Estimates for ideal, clean interfaces

ML-r²SCAN+rVV10 gives the I4/mcm Mo2B(101)/P-3m1 La2O3(01-11) interface (remark: this method failed a lab check: work of separation) a work of separation W_sep of 1.87 J/m².
ML-r²SCAN+rVV10 predicts that the Pm-3m ScPd3(111)/Pm-3m NdHg(111) interface has a work of separation W_sep of 2.8 J/m².
ML-r²SCAN+rVV10 gives the P63/mmc Mg(0001)/Pm-3m TiRe(111) interface a work of separation W_sep of 2.76 J/m².
ML-r²SCAN+rVV10 predicts that Pt(001) on GeO2(110) (rutile structure) (remark: this method failed a lab check: a work of adhesion's change between two substrates) has a work of separation W_sep of 1.13 J/m².
ML-r²SCAN+rVV10 predicts that the Im-3m Cr(100)/P63/mmc Ru(10-10) interface has a work of separation W_sep of 4.41 J/m².
ML-r²SCAN+rVV10 predicts that the P63/mmc VP(10-10)/P63/mmc Ru(10-10) interface has a work of separation W_sep of 4.24 J/m².
ML-r²SCAN+rVV10 gives the Pmn21 Cu2HgSiSe4(110)/P21/c HfO2(10-1) interface a work of separation W_sep of 0.55 J/m².
ML-r²SCAN+rVV10 gives R32 Ni3Se2(10-11) on P-3m1 CaMg2Bi2(0001) (remark: this method failed a lab check: work of separation) a work of separation W_sep of 0.83 J/m².